Output of a DFT surrogate for real and hypothetical materials.

crystal & symmetry & method & remark & result \\
\hline
monoclinic Ba$_{2}$TiO$_{4}$ & - & ML-HSE06 hybrid DFT & without LO-TO splitting & top zone-centre optical mode 799 cm⁻¹ \\
cubic TmZn$_{4}$Au & F-43m & ML-r2SCAN meta-GGA & - & K$_{0}$ 103 GPa \\
triclinic HfMg$_{6}$Zr$_{16}$Zn$_{2}$C$_{3}$N$_{4}$ & P1 & ML-r2SCAN meta-GGA & - & unscreened plasma frequency 1.88 eV \\
Fm-3m TbN(100) on Amm2 BaTiO3(010) & - & ML-r2SCAN+rVV10 with HSE06 band edges & 4f levels left out & valence band lineup (TbN measured from BaTiO$_{3}$) 2.91 eV \\